Estimates, from a fitted model

For each compound: ML-estimated fundamental band gap [eV]; ML-estimated bulk modulus K [GPa]; ML-estimated formation enthalpy [eV atom⁻¹]
Sr3Al0.4Ga1.6Ni2Se2O5 1.48 92 -2.14
Te0.95Se0.05 0.36 20.1 -0.02
GaN0.7As0.3 (P6_3mc, #186) 1.39 137 -0.47
Sn0.4Al0.6O2 4.90 211 -2.62
Er0.2La0.8VO4 3.39 108 -3.17
Sr3KO4 4.85 80 -2.73
Ag2HgGeSe2S2 1.50 44.6 -0.27
Cd3Se8Sn2Tl2 1.57 24.9 -0.52
Ti2MnSe5 0.34 51 -1.13
K6Ta1.93Nb2.07S22 1.94 19.6 -0.99
Sc5GaS9 1.96 82 -1.95
CoCa3(SeCl2)2 2.65 36.5 -2.12
Cs2ZrI4Br2 2.39 11.6 -1.62
LiFeV2O7 1.75 72 -2.26
MgNb2S6 1.26 49.7 -1.17
Sb2Br4O13 3.96 23.6 -0.39
Sr1.6Ba0.4Cu2HfS5 1.82 57 -1.64
Cu2ZnGeO4 1.80 100 -1.33
Cd3BiAsS3 1.31 42.8 -0.45
RbSbPbS1.33Te1.67 0.93 22.9 -0.56
strontium nitride 0.99 61 -0.70
KGdSe2 3.10 38.0 -1.98
Pb0.63Sr0.37Se (Fm-3m, #225) 1.27 45.5 -1.15
ZnGa2Sn0.8Ge0.2Se6 2.09 37.7 -0.68